# Estimates from a network trained on simulations for possibly hypothetical materials

formula	space group	case	method	remark	result
PtSnS₃	I4₁/acd	-	ML-r2SCAN+rVV10	-	bulk modulus K 39.6 GPa
Al(001)/NaCl(001)	-	-	ML-r2SCAN+rVV10	this method failed a lab check	work of separation 0.21 J m⁻²
Cu₃AgP₂I₄Cl₄	P2	Ag-site Ba	ML-HSE06 hybrid DFT	further charges may be stable	(0/−1) thermodynamic transition level above the valence band edge 1.57 eV
Sr₄NiGa₃	Pmm2	interchange of one Ni atom and one Sr atom, charge: 0	ML-r2SCAN meta-GGA	-	formation energy of a close antisite pair 2.89 eV
Pt(111) (Fm-3m)/AlGa₃N₄(010) (Cm) [wurtzite (11-20)]	-	-	ML-r2SCAN+rVV10 with HSE06 band edges	this method failed a lab check	electron barrier height 1.85 eV
SrNpVO₆	P312	-	ML-r2SCAN meta-GGA	without LO-TO splitting	highest phonon wavenumber at q = 0 (without LO–TO splitting) 704 cm-1
Fm-3m LuS(100) on C2/c Y2SiO5(10-1)	-	-	ML-r2SCAN+rVV10 with HSE06 band edges	this method failed a lab check	electron barrier height 1.14 eV
Am₃U₃Ta₂O₁₂(210) slab	P2	-	ML-r2SCAN+rVV10	-	γ_surf 1.44 J m⁻²
RbCr(C₂O₄)₂·2H₂O	C2/m	-	ML-r2SCAN+U and HSE06	-	optical dielectric constant 2.38
amorphous SiO₂/HfO₂ stack with an oxide layer whose cations are 50% cerium and 50% scandium	-	-	ML-r2SCAN meta-GGA	a learned potential made the glass; this method failed a lab check; the HfO2 is largely crystalline	ΔVt -0.382 V
CsGaSe2	I-42d	(110) surface	ML-r2SCAN meta-GGA	-	E_vac − E_VBM 4.95 eV
Ni₃Co on an a-ZrO₂ substrate, with 2 interfacial O atoms per nm²	-	-	ML-r2SCAN meta-GGA	a learned potential made the glass; this method failed a lab check	Φm,eff 4.62 eV